Estimated by a model fitted to DFT

At the ML-r2SCAN+rVV10 level, the fcc Rh(111)/orthorhombic Na2PtO2(011) interface (remark: this method failed a lab check: work of separation) shows a work of separation of 0.89 J/m².
At the ML-r2SCAN+rVV10 level, the bcc Mo(110)/orthorhombic Sr2Si(001) interface (remark: this method failed a lab check: work of separation) shows a work of separation of 2.14 J/m².
According to ML-r2SCAN+rVV10, the hexagonal WC(10-10)/cubic TlBr(110) interface (remark: this method failed a lab check: work of separation) has a work of separation of 0.57 J/m².
According to ML-r2SCAN+rVV10, the hexagonal BeO(10-10)/rock-salt NiO(100) interface has a work of separation of 0.98 J/m².
At the ML-r2SCAN+rVV10 level, P4/mmm BaNb4O6(001) on Fm-3m InTe(110) shows a work of separation of 0.92 J/m².
According to ML-r2SCAN+rVV10, the cubic ThN(100)/cubic Ta3Al2C(100) interface has a work of separation of 2.84 J/m².
According to ML-r2SCAN+rVV10, the fcc Th(111)/hexagonal Mg(10-10) interface has a work of separation of 1.77 J/m².
According to ML-r2SCAN+rVV10, the hexagonal MnSb(10-11)/rhombohedral Ti8C5(01-12) interface has a work of separation of 2.68 J/m².
At the ML-r2SCAN+rVV10 level, Pm-3m YZn(100) on Fm-3m Pt(111) shows a work of separation of 4.95 J/m².
According to ML-r2SCAN+rVV10, the hexagonal MoC(10-10)/hexagonal TaB2(0001) interface has a work of separation of 6 J/m².
At the ML-r2SCAN+rVV10 level, the hexagonal ZnS(10-10) [4H polytype]/cubic Xe(111) interface shows a work of separation of 0.19 J/m².
According to ML-r2SCAN+rVV10, the bcc W(111)/orthorhombic SiS2(010) interface (remark: this method failed a lab check: work of separation) has a work of separation of 2.1 J/m².